Q: What does ML-r²SCAN give for potassium molybdate(2 0 -1) (C2/m)?
A: The ionization potential (IP) is 5.57 eV.

Task: estimate the ML-r²SCAN result for Ti4Se7SO32 (P63mc).
Answer: electronic part of the relative permittivity (ε_el) 3.46